Estimates for ideal, clean interfaces

Within ML-r²SCAN+rVV10, InTe(100) deposited on Ge(100) (remark: this method failed a lab check: work of separation) is found to have a work of separation of 0.97 J/m². RhTe(101̄0) deposited on K₂SiF₆(110) was studied in ML-r²SCAN+rVV10 (remark: this method failed a lab check: work of separation), where its work of separation equals 0.21 J/m². Within ML-r²SCAN+rVV10, Sb₂Te(0001) deposited on NbGa₃(001) is found to have a work of separation of 1.29 J/m². La₂BiO₂(103) deposited on MgAg(100) was studied in ML-r²SCAN+rVV10, where its work of separation equals 1.32 J/m². Within ML-r²SCAN+rVV10, NbRu(101) deposited on YF₃(010) (remark: this method failed a lab check: work of separation) is found to have a work of separation of 1.24 J/m². Within ML-r²SCAN+rVV10, Sb(0001) on top of SnO₂(101) (remark: this method failed a lab check: a work of adhesion's change between two substrates) is found to have a work of separation of 0.64 J/m². Within ML-r²SCAN+rVV10, CaWO₄(101) deposited on ZnSiN₂(120) is found to have a work of separation of 1.19 J/m². Mo(100) deposited on AuZn(100) was studied in ML-r²SCAN+rVV10, where its work of separation equals 4.54 J/m². I4/mmm TiH2(101) on Cmc21 MoP2(010) was studied in ML-r²SCAN+rVV10, where its work of separation equals 1.94 J/m². Fe₃Al(110) deposited on Ga₄GeO₈(001) was studied in ML-r²SCAN+rVV10 (remark: this method failed a lab check: work of separation), where its work of separation equals 2.69 J/m². β-W(110) deposited on Ag(110) was studied in ML-r²SCAN+rVV10, where its work of separation equals 3.19 J/m². TaB(111) deposited on HgIn(112̄0) was studied in ML-r²SCAN+rVV10, where its work of separation equals 2.15 J/m². SiO₂(001) [I4̄2d] deposited on GeS(001) was studied in ML-r²SCAN+rVV10, where its work of separation equals 1.14 J/m². Within ML-r²SCAN+rVV10, Hf₃Te₂(001) deposited on rhombohedral Ga₂O₃(011̄2) (remark: this method failed a lab check: work of separation) is found to have a work of separation of 0.49 J/m². Ti₆O(0001) deposited on fcc Co(110) was studied in ML-r²SCAN+rVV10, where its work of separation equals 5.54 J/m². SrIn₂O₄(001) deposited on SrTe(100) was studied in ML-r²SCAN+rVV10, where its work of separation equals 0.85 J/m².